Machine-learning estimates, not calculations

Pm-3m ThRh3(111) on P312 SrGeTeO6(0001) / ML-r2SCAN+rVV10 (remark: this method failed a lab check: work of separation) / interfacial work of separation 0.91 J/m2
ZnGa2O4(100) (Fd-3m) covered by VFeSb(100) (F-43m) / ML-r2SCAN+rVV10 / interfacial work of separation 2.39 J/m2
Im-3m Li(100) on Fd-3m Lu2Ti2O7(110) / ML-r2SCAN+rVV10 (remark: this method failed a lab check: work of separation) / interfacial work of separation 1.4 J/m2
interface between La(111) and NbC(001) (rock salt type) / ML-r2SCAN+rVV10 (remark: this method has passed no lab check, and failed one on pairs that react) / interfacial work of separation 2.46 J/m2
HfN(100) (Fm-3m) covered by Tc(10-11) (P63/mmc) / ML-r2SCAN+rVV10 / interfacial work of separation 3.6 J/m2
CsF(100) (Fm-3m) covered by LaRh(111) (Cmcm) / ML-r2SCAN+rVV10 (remark: this method failed a lab check: work of separation) / interfacial work of separation 0.58 J/m2
TiO2(101) (P42/mnm) covered by AgInSe2(110) (I-42d) / ML-r2SCAN+rVV10 / interfacial work of separation 0.44 J/m2
ZnGa2O4(111) (Fd-3m) covered by PrMg2(111) (Fd-3m) / ML-r2SCAN+rVV10 (remark: this method failed a lab check: work of separation) / interfacial work of separation 3.32 J/m2
Fm-3m Au(111) on Pbcn MgNb2O6(100) / ML-r2SCAN+rVV10 (remark: this method failed a lab check: work of separation) / interfacial work of separation 0.73 J/m2
LaPd3(111) (Pm-3m) covered by Cu3Al(100) (Pmmn) / ML-r2SCAN+rVV10 / interfacial work of separation 2.77 J/m2
interface between La(001) and TiN(110) (rock salt type) / ML-r2SCAN+rVV10 (remark: this method has passed no lab check, and failed one on pairs that react) / interfacial work of separation 2.78 J/m2
MgTe2(110) (Pa-3) covered by Sr3SiO(100) (Pnma) / ML-r2SCAN+rVV10 / interfacial work of separation 1.97 J/m2
Li(100) (Im-3m) covered by ScNi2(111) (Fd-3m) / ML-r2SCAN+rVV10 / interfacial work of separation 2.11 J/m2
Si3N4(11-20) (P63/m) covered by VH2(110) (Fm-3m) / ML-r2SCAN+rVV10 (remark: this method failed a lab check: work of separation) / interfacial work of separation 2.62 J/m2
P4/mmm CuAu(101) on Fm-3m Cu(100) / ML-r2SCAN+rVV10 / interfacial work of separation 2.92 J/m2
I4/mmm NbPd3(112) on Pm-3m FeCo(110) / ML-r2SCAN+rVV10 / interfacial work of separation 4.36 J/m2
KSmS2(10-14) (R-3m) covered by HoTl(110) (Pm-3m) / ML-r2SCAN+rVV10 (remark: this method failed a lab check: work of separation) / interfacial work of separation 1.02 J/m2
Sr2NI(10-14) (R-3m) covered by Ag5SbS4(010) (Cmc21) / ML-r2SCAN+rVV10 / interfacial work of separation 0.66 J/m2
P63/mcm Hf5Al3N(0001) on P63/mmc Hf(0001) / ML-r2SCAN+rVV10 / interfacial work of separation 3.91 J/m2
LaAlO3(10-14) (R-3c) covered by TiO2(101) (I41/amd) / ML-r2SCAN+rVV10 / interfacial work of separation 1.54 J/m2
TiRe(100) (Pm-3m) covered by IrGe4(10-11) (P3121) / ML-r2SCAN+rVV10 / interfacial work of separation 4.29 J/m2
NaYS2(10-11) (R-3m) covered by PrCd(100) (Pm-3m) / ML-r2SCAN+rVV10 (remark: this method failed a lab check: work of separation) / interfacial work of separation 1.25 J/m2
I4/mmm TiGa3(112) on P63/mmc Ru(0001) / ML-r2SCAN+rVV10 / interfacial work of separation 4 J/m2
LiGa(111) (Fd-3m) covered by Y5Ge3(0001) (P63/mcm) / ML-r2SCAN+rVV10 / interfacial work of separation 1.66 J/m2